| compound | symmetry | system | theory | WF [eV] |
|---|---|---|---|---|
| YPt2ZnGa | I-4m2 | (111) surface | ML-r2SCAN | 3.95 |